Surrogate-model predictions

Ca(111)–4H-structured SiC(10$\bar{1}$0) interface
functional: surrogate r2SCAN+rVV10
remark: this method failed its lab check
separation work: 2.84 J/m²

P-3m1 Ta2C(0001) on Pm-3m LaZn(110)
functional: surrogate r2SCAN+rVV10
ideal work of separation (W$_{sep}$): 3.09 J/m²

Cmc2$_1$ MoP$_2$(111)/Im$\bar{3}$m Mo(111)
functional: surrogate r2SCAN+rVV10
ideal work of separation (W$_{sep}$): 4.11 J/m²

P63/mcm Hf5Al3N(10-10) on Pnma NdRhO3(001)
functional: surrogate r2SCAN+rVV10
remark: this method failed a lab check: work of separation
ideal work of separation (W$_{sep}$): 4.78 J/m²

Pmmn TaNi3(010) on Pm-3m RuAl(111)
functional: surrogate r2SCAN+rVV10
ideal work of separation (W$_{sep}$): 5.81 J/m²

I4/mcm CoSn$_2$(110)/I$\bar{4}$2d CuGaS$_2$(103)
functional: surrogate r2SCAN+rVV10
remark: this method failed a lab check: work of separation
ideal work of separation (W$_{sep}$): 1.21 J/m²

F$\bar{4}$3m ZnTe(110)/P2/c InTaO$_4$(110)
functional: surrogate r2SCAN+rVV10
ideal work of separation (W$_{sep}$): 0.54 J/m²

P6$_3$/mmc Be(0001)/Im$\bar{3}$m W(100)
functional: surrogate r2SCAN+rVV10
ideal work of separation (W$_{sep}$): 4.57 J/m²

I$\bar{4}$2d AgGaTe$_2$(101)/P4$_2$/nmc HfO$_2$(101)
functional: surrogate r2SCAN+rVV10
ideal work of separation (W$_{sep}$): 0.46 J/m²

P3121 IrGe4(10-11) on Pnnm Ti2Se(010)
functional: surrogate r2SCAN+rVV10
ideal work of separation (W$_{sep}$): 2.46 J/m²

Pnma NdBO3(100) on Fm-3m LaN(100)
functional: surrogate r2SCAN+rVV10
ideal work of separation (W$_{sep}$): 1.02 J/m²

Pm$\bar{3}$m HfRu(100)/P6$_3$/mmc PtSb(10$\bar{1}$1)
functional: surrogate r2SCAN+rVV10
ideal work of separation (W$_{sep}$): 4.29 J/m²